the crystalline Al3Re/amorphous ZrO2 interface, with 2 interfacial O atoms per nm² was studied in ML-r2SCAN (remark: a learned potential made the glass; this method failed a lab check), where its WF_eff equals 3.68 eV.